Estimates for ideal, clean interfaces

Pm-3m LuMg(100) on Pmmn CuTe(001); ML-r2SCAN+rVV10; work of separation: 2.2 J/m²
cubic PdCu3(100)/cubic Rb2TeCl6(100) stack; ML-r2SCAN+rVV10 (remark: this method failed a lab check: work of separation); work of separation: 0.4 J/m²
hexagonal Ta5N6(10-10)/scheelite CaWO4(001) stack; ML-r2SCAN+rVV10 (remark: this method failed a lab check: work of separation); work of separation: 2.1 J/m²
orthorhombic Pt3Ge2(100)/cubic AuZn(111) stack; ML-r2SCAN+rVV10; work of separation: 2.8 J/m²
hexagonal Nb3S4(11-20)/γ′-Cu3Al(100) stack; ML-r2SCAN+rVV10; work of separation: 1.2 J/m²
cubic Yb(100)/orthorhombic SrBi2Ta2O9(100) stack; ML-r2SCAN+rVV10 (remark: this method failed a lab check: work of separation); work of separation: 2.5 J/m²
Al(111)/YSi(010) (CrB type) interface; ML-r2SCAN+rVV10 (remark: this method has passed no lab check, and failed one on pairs that react); work of separation: 1.8 J/m²
Immm Nb3B4(001) on Pm-3n Nb3Te(110); ML-r2SCAN+rVV10; work of separation: 5 J/m²
P-31m Ta2N(10-10) on C2/c LiTa3O8(110); ML-r2SCAN+rVV10 (remark: this method failed a lab check: work of separation); work of separation: 1.7 J/m²
orthorhombic Hf3AlN(010)/cubic PtSn2(110) stack; ML-r2SCAN+rVV10; work of separation: 3.5 J/m²
cubic antiperovskite Ca3PN(110)/tetragonal CuGaSe2(110) stack; ML-r2SCAN+rVV10; work of separation: 1.2 J/m²
hexagonal TiB2(10-12)/tetragonal SrGa4(112) stack; ML-r2SCAN+rVV10; work of separation: 2.6 J/m²
TiSi2(111) (Fddd)/monoclinic LuNbO4(110) stack; ML-r2SCAN+rVV10 (remark: this method failed a lab check: work of separation); work of separation: 0.9 J/m²
Sn(100)/BaSO4(100) (baryte type) interface; ML-r2SCAN+rVV10 (remark: this method failed a lab check: a work of adhesion's change between two substrates); work of separation: 0.4 J/m²
TiSi2(001) (Fddd)/rhombohedral Sb2TeSe2(0001) stack; ML-r2SCAN+rVV10 (remark: this method failed a lab check: work of separation); work of separation: 1 J/m²
P63/mmc Re(0001) on Pm-3m ScPt(111); ML-r2SCAN+rVV10; work of separation: 3.4 J/m²
F-43m InSb(110) on Fm-3m NaCl(100); ML-r2SCAN+rVV10; work of separation: 0.2 J/m²
I4/mmm Ba2ZnN2(001) on P42/mnm GeO2(100); ML-r2SCAN+rVV10; work of separation: 1 J/m²
tetragonal Cr5B3(112)/L10 NbIr(110) stack; ML-r2SCAN+rVV10; work of separation: 5.3 J/m²
cubic Fe3O4(111)/NaCl-type TbTe(100) stack; ML-r2SCAN+rVV10; work of separation: 1.9 J/m²
hexagonal LiO(0001)/tetragonal Si3Ge(112) [diamond structure (110)] stack; ML-r2SCAN+rVV10; work of separation: 1.2 J/m²
hexagonal NbN(10-11)/hexagonal Ru(0001) stack; ML-r2SCAN+rVV10; work of separation: 4.4 J/m²
trigonal Ti2O(01-11)/tetragonal BaTiO3(100) stack; ML-r2SCAN+rVV10 (remark: this method failed a lab check: work of separation); work of separation: 2.8 J/m²
rhombohedral KPrO2(0001)/tetragonal SnO(001) stack; ML-r2SCAN+rVV10; work of separation: 0.2 J/m²
marcasite-type NiSb2(010)/tetragonal TaO2(110) stack; ML-r2SCAN+rVV10; work of separation: 0.9 J/m²
hexagonal Sc5Ge3(0001)/hexagonal Ti2InN(0001) stack; ML-r2SCAN+rVV10; work of separation: 3.4 J/m²
I4/mmm Pt2Si(112) on Pm-3m VTc(111); ML-r2SCAN+rVV10; work of separation: 4.3 J/m²
orthorhombic Ru5Si3(110)/orthorhombic Pd3S(110) stack; ML-r2SCAN+rVV10; work of separation: 3.6 J/m²
Cmcm CaAg(010) on Fm-3m TbAs(100); ML-r2SCAN+rVV10; work of separation: 1.3 J/m²
Pm-3m ZrIr3(100) on P-6m2 NbN(10-10); ML-r2SCAN+rVV10; work of separation: 3.3 J/m²
L21 Co2MnAl(111)/orthorhombic Sr2Ge(100) stack; ML-r2SCAN+rVV10 (remark: this method failed a lab check: work of separation); work of separation: 1.9 J/m²
tetragonal NbAs(001)/scheelite CaWO4(001) stack; ML-r2SCAN+rVV10 (remark: this method failed a lab check: work of separation); work of separation: 2.1 J/m²